Sr2Ag4AuZn3 (P-4m2); ML-r²SCAN; electrical resistivity at 300 K: 18 micro-ohm cm
W2MnNaO8 (P-1); ML-r²SCAN; average electron effective mass: 9 m0
La-doped hcp-Co at 650 K; ML-r²SCAN; grain-boundary segregation free energy ΔG$_{seg}$: -1.8 eV
Co$_{2}$MnSi(111)/YP(100) stack; ML-r2SCAN+rVV10 (remark: this method failed a lab check); ideal work of separation: 2.7 J m⁻²